Values estimated by a neural network.

orthorhombic intermetallic Mn₆Cr₉Ni₆Ru₄ (Pmmn); ML-r2SCAN; cohesive energy of the solid: 4.18 eV/atom
tetragonal intermetallic Co₃Ga₄Al (P4̄n2); ML-r2SCAN; plasma frequency along the direction where it is highest: 1.69 eV
monoclinic Ti₂NpB₆ (titanium neptunium boride) (C2/m); ML-r2SCAN+rVV10; ε2^inter(1.25 eV): 32.2
HfSnO4 (I-4m2), at 300 K; ML-r2SCAN; median heat-carrier MFP: 59 nm
hexagonal HfNbAlC (hafnium niobium aluminum carbide) (P6₃mc); ML-r2SCAN; ρ: 8.30 g/cm3
hexagonal intermetallic Sc₇Co₃Ir₅Pt₃ (P6₃mc); ML-r2SCAN; total density of states (TDOS) at EF: 0.435 per eV per atom
FrRbAgBr (R3m); ML-r2SCAN+rVV10 shifted to the HSE06 gap; direct optical absorption onset E_onset at 10 μm⁻¹: 2.55 eV
monoclinic Zn₂MgTeSe₆ (C2/c); ML-r2SCAN; mean vibrational frequency: 141 cm-1
C17H16Se4S (P-1); ML-r2SCAN+rVV10; ρ: 2.09 g/cm3
tetragonal Sc₂Ga₉Si₂ (scandium gallium silicide) (I4/mmm); ML-r2SCAN; bulk modulus divided by modulus of rigidity: 2.49
trigonal Cs₂SrF₆ (cesium strontium fluoride) (P3m1); ML-r2SCAN+U and HSE06; integrated molar absorption coefficient of the strongest IR band: 711 km/mol
Rb8Ga2Ag3H18Pd3 (P21); ML-r2SCAN; gap to the next-higher conduction band: 0.04 eV